Estimates for ideal, clean interfaces

Task: estimate the surrogate r2SCAN+rVV10 result for a Mg$_2$Si (110)/Mg$_2$Ge (110) stack.
Answer: work of separation 2.03 J/m²

Task: estimate the surrogate r2SCAN+rVV10 result for a Pd$_3$B (110)/NaH (100) stack (remark: this method failed a lab check: work of separation).
Answer: work of separation 1.35 J/m²

Task: estimate the surrogate r2SCAN+rVV10 result for P63/mmc Ti(0001) on I-42d CuPN2(100) (remark: this method failed a lab check: work of separation).
Answer: work of separation 4.58 J/m²

Task: estimate the surrogate r2SCAN+rVV10 result for a ZnTiO$_3$ (10$\bar{1}$4)/Y$_2$O$_3$ (110) stack.
Answer: work of separation 1.68 J/m²

Q: What does surrogate r2SCAN+rVV10 give for a Ti$_2$AlN (0001)/Dy (0001) stack?
A: The work of separation is 3.1 J/m².

Q: What does surrogate r2SCAN+rVV10 give for a ZrSiSe (001)/LaOF (101) stack (remark: this method failed a lab check: work of separation)?
A: The work of separation is 0.45 J/m².

Q: What does surrogate r2SCAN+rVV10 give for an IrGe (001)/ThN (100) stack?
A: The work of separation is 2.74 J/m².

Task: estimate the surrogate r2SCAN+rVV10 result for a film of AgMg (110) on HfSiO$_4$ (101) (zircon structure) (remark: this method failed a lab check: a work of adhesion's change between two substrates).
Answer: work of separation 1.42 J/m²

Q: What does surrogate r2SCAN+rVV10 give for a MgGeAs$_2$ (100)/SiGe (110) stack?
A: The work of separation is 1.5 J/m².

Q: What does surrogate r2SCAN+rVV10 give for a film of Li (110) on CaWO$_4$ (001) (scheelite structure) (remark: this method failed a lab check: a work of adhesion's change between two substrates)?
A: The work of separation is 1.01 J/m².

Q: What does surrogate r2SCAN+rVV10 give for a NiSb$_2$ (101)/MnTe (10$\bar{1}$0) stack (remark: this method failed a lab check: work of separation)?
A: The work of separation is 0.69 J/m².

Task: estimate the surrogate r2SCAN+rVV10 result for a ZrTe$_5$ (010)/Mg$_2$Si (111) stack (remark: this method failed a lab check: work of separation).
Answer: work of separation 0.41 J/m²

Task: estimate the surrogate r2SCAN+rVV10 result for a Mo (100)/RuGe (100) stack (remark: this method failed a lab check: work of separation).
Answer: work of separation 4.26 J/m²

Q: What does surrogate r2SCAN+rVV10 give for a film of NiAl (110) on CaMoO$_4$ (001) (scheelite structure) (remark: this method failed a lab check: a work of adhesion's change between two substrates)?
A: The work of separation is 0.8 J/m².

Q: What does surrogate r2SCAN+rVV10 give for a Pd$_3$Te$_2$ (021)/CaI$_2$ (0001) stack (remark: this method failed a lab check: work of separation)?
A: The work of separation is 0.33 J/m².

Task: estimate the surrogate r2SCAN+rVV10 result for a Re (10$\bar{1}$0)/Pd$_2$Si (10$\bar{1}$0) stack.
Answer: work of separation 4.24 J/m²